Please note that all values here are machine-learned estimates of the indicated method's results, not actual calculations or measurements. Some random noise has been added.

The ML-estimated DFT (r2SCAN) relaxed interfacial work of separation for the interface between Na(110) and baddeleyite-structured ZrO2(111) containing 1.62 ML of F (remark: not checked against measurements) is 0.90 J m⁻².
Our ML-estimated DFT (r2SCAN) estimate of the energy of segregation (dopant at the optimal interface site minus dopant in the semiconductor) for N on the Ge sublattice at an interface site in the Be/Ge(110) stack (remark: an idealized interface) is -2.69 eV.
The ML-estimated r²SCAN+rVV10 functional places the separation energy per unit area (after relaxation, impurity kept on the side that minimizes the energy) for In(101)/VSi-ended V3Si(001) with 1.08 ML of C between film and substrate (remark: this method has passed no lab check, and failed one on pairs that react) at 0.9 J m⁻².
Next is the Bi-Na pair (Bi_{Ge}–Na_{i}) in Ge, where ML-estimated hybrid DFT (HSE06) puts the complex binding energy (energy cost of separating the pair) for neutral defects at 0.7 eV.
